Estimated by a model fitted to DFT

{"formula": "HoRh(110)/Na(110) stack", "xc": "ML-predicted r2SCAN+rVV10", "work per unit area to separate the interface into two free surfaces [J/m^2]": 1.08}
{"formula": "Be(0001) on a Ta2B(101) (CuAl2 structure) substrate", "xc": "ML-predicted r2SCAN+rVV10", "remark": "this method has passed no lab check, and failed one on pairs that react", "reversible work per unit area to separate the interface into two free surfaces [J/m^2]": 3.96}
{"formula": "SnO2(110)/RbCl(110) stack", "xc": "ML-predicted r2SCAN+rVV10", "work per unit area to separate the interface into two free surfaces [J/m^2]": 0.83}
{"formula": "Nb3Se4(10-10)/ThNi2(0001) stack", "xc": "ML-predicted r2SCAN+rVV10", "work per unit area to separate the interface into two free surfaces [J/m^2]": 2.19}
{"formula": "CdTe(110)/Ca4Sb2O(001) stack", "xc": "ML-predicted r2SCAN+rVV10", "work per unit area to separate the interface into two free surfaces [J/m^2]": 0.37}
{"formula": "Ca(001) on a ZrSiO4(101) (zircon structure) substrate", "xc": "ML-predicted r2SCAN+rVV10", "remark": "this method failed a lab check: a work of adhesion's change between two substrates", "reversible work per unit area to separate the interface into two free surfaces [J/m^2]": 1.65}
{"formula": "Ni2Si(100)/orthorhombic BiVO4(010) stack", "xc": "ML-predicted r2SCAN+rVV10", "remark": "this method failed a lab check: work of separation", "work per unit area to separate the interface into two free surfaces [J/m^2]": 1.42}
{"formula": "RuAl(110) on a Mo5Si3(101) (W5Si3 structure) substrate", "xc": "ML-predicted r2SCAN+rVV10", "remark": "this method has passed no lab check, and failed one on pairs that react", "reversible work per unit area to separate the interface into two free surfaces [J/m^2]": 4.32}
{"formula": "SrSn(111)/MgAu(110) stack", "xc": "ML-predicted r2SCAN+rVV10", "work per unit area to separate the interface into two free surfaces [J/m^2]": 1.28}
{"formula": "CaNb2O4(010)/Ag2SeO4(001) stack", "xc": "ML-predicted r2SCAN+rVV10", "work per unit area to separate the interface into two free surfaces [J/m^2]": 1.38}
{"formula": "Pd4Se(100)/MgB7(001) stack", "xc": "ML-predicted r2SCAN+rVV10", "remark": "this method failed a lab check: work of separation", "work per unit area to separate the interface into two free surfaces [J/m^2]": 3.92}
{"formula": "Na(110) on MoC(10−10) (tungsten carbide structure)", "xc": "ML-predicted r2SCAN+rVV10", "remark": "this method has passed no lab check, and failed one on pairs that react", "reversible work per unit area to separate the interface into two free surfaces [J/m^2]": 1.78}